Approximate values from a learned model (not simulated directly)

Crystal  Theory  Remark  Valence offset (film less substrate) [eV]
Nb2O5(100)/NaBiO3(0001) heterojunction  ML-r2SCAN+rVV10 with HSE06 band edges  -  -0.10
Mg2Si(110)/KDyS2(10-14) heterojunction  ML-r2SCAN+rVV10 with HSE06 band edges  4f levels left out  2.44
I-42m Cu2ZnGeS4(001) on P63/mmc K3As(0001)  ML-r2SCAN+rVV10 with HSE06 band edges  -  -0.73
Ag3PS4(010)/CaZn2P2(10-11) heterojunction  ML-r2SCAN+rVV10 with HSE06 band edges  -  -1.26